Estimates for ideal, clean interfaces

- AgCl (100) grown on LuN (100): ML-estimated r2SCAN+rVV10 work of separation per unit area 0.89 J/m2
- Fe (110) grown on MoO3 (100): ML-estimated r2SCAN+rVV10 (remark: this method failed a lab check: work of separation) work of separation per unit area 1.96 J/m2
- Fd-3m Lu2Sn2O7(110) on Pnma ScAlO3(001): ML-estimated r2SCAN+rVV10 work of separation per unit area 1.44 J/m2
- ZnSiAs2 (110) grown on ErNiSb (110): ML-estimated r2SCAN+rVV10 work of separation per unit area 1.54 J/m2
- CoSi2 (111) grown on SiTe2 (0001): ML-estimated r2SCAN+rVV10 work of separation per unit area 1.19 J/m2
- RbTbSe2 (0001) grown on CaMg2Bi2 (0001): ML-estimated r2SCAN+rVV10 work of separation per unit area 0.26 J/m2
- Ni (100) grown on InSe (0001) [P63/mmc]: ML-estimated r2SCAN+rVV10 (remark: this method failed a lab check: work of separation) work of separation per unit area 1.34 J/m2
- TaRu (101) grown on CaSc2O4 (001): ML-estimated r2SCAN+rVV10 (remark: this method failed a lab check: work of separation) work of separation per unit area 2.29 J/m2
- Nb (100) grown on HgPo (100): ML-estimated r2SCAN+rVV10 work of separation per unit area 2.74 J/m2
- RbErO2 (0001) grown on AlN (10-10): ML-estimated r2SCAN+rVV10 work of separation per unit area 0.42 J/m2
- Pm-3m CoGa(110) on P6/mmm ZrB2(10-11): ML-estimated r2SCAN+rVV10 work of separation per unit area 3.24 J/m2
- Cu2ZnSnS4 (001) grown on SrZnF4 (001): ML-estimated r2SCAN+rVV10 work of separation per unit area 0.78 J/m2